orthorhombic GaAlP$_{2}$Se$_{8}$ [P222, orthorhombic] by ML-HSE06 hybrid DFT → estimated lowest direct bandgap 2.6 eV
Cs2TiF6 [P-3m1] by ML-HSE06 hybrid DFT → estimated lowest direct bandgap 7.3 eV
monoclinic P$_{2}$As$_{5}$ [C2/m, monoclinic] by ML-r2SCAN meta-GGA → estimated lowest direct bandgap 0.8 eV
Rb2MoO4 [Pnma] by ML-HSE06 hybrid DFT → estimated lowest direct bandgap 6.2 eV
orthorhombic Li$_{2}$HfSe$_{3}$ [Fddd, orthorhombic] by ML-HSE06 hybrid DFT → estimated lowest direct bandgap 2.0 eV
monoclinic Mg$_{3}$Mo$_{2}$O$_{9}$ [P2/m, monoclinic] by ML-GW (G₀W₀@r2SCAN) → estimated lowest direct bandgap 6.3 eV
Sr2ZnF6 [Pba2] by ML-HSE06 hybrid DFT → estimated lowest direct bandgap 7.5 eV
orthorhombic Al$_{2}$Au$_{2}$SeS [Pca2$_{1}$, orthorhombic] by ML-HSE06 hybrid DFT → estimated lowest direct bandgap 1.7 eV
C6H8LiBF4As4 [P-1] by ML-HSE06 hybrid DFT → estimated lowest direct bandgap 2.7 eV
rhombohedral MoN$_{2}$H$_{2}$ [R3m, rhombohedral] by ML-r2SCAN+rVV10 → estimated lowest direct bandgap 2.0 eV
rhombohedral SrLaAlHfO$_{6}$ [R3, rhombohedral] by ML-HSE06 hybrid DFT → estimated lowest direct bandgap 6.2 eV
triclinic NaLi$_{2}$U$_{3}$MoAu$_{2}$O$_{18}$ [P-1, triclinic] by ML-r2SCAN meta-GGA → estimated lowest direct bandgap 1.6 eV